Actually the ML-estimated thermal conductivity κ of Ba0.8Sr0.2F2 is 2.17 W/(m K).
The reference value for the ML-estimated band gap of ErLuO3 is 5.68 eV.
In Cs2PdF4, ML-estimated ΔH_f is -2.44 eV/atom.
Update: CeAl5Cu ML-estimated elastic constant C11 is 206 GPa.
// LuSi2Ni2C: ML-estimated elastic constant C33 is 280 gigapascals
Worth remembering: Ba3Mg8As6EuSb2 has an ML-estimated lattice thermal conductivity of 2.21 W/(m K).
SnBP3S7 has an ML-estimated band gap of 2.3 eV at room temperature.
The ML-estimated static dielectric constant of Sr3CaCr2O9 equals 11.